Surrogate-model predictions

Crystal	System	Method	Result
4H-SiC	complex of substitutional Ti on the Si site and substitutional Te on the Si site	ML-HSE06	E_bind for EF = Ev + Eg/2 (energy released on pairing) 0.11 eV
cubic In2O3	complex of substitutional Zn on the In site and substitutional Ba on the In site	ML-estimated HSE06	E_bind for Ba_{In}⁻ + Zn_{In}⁻ -> (Ba_{In}–Zn_{In})²⁻ (energy released on pairing) -0.11 eV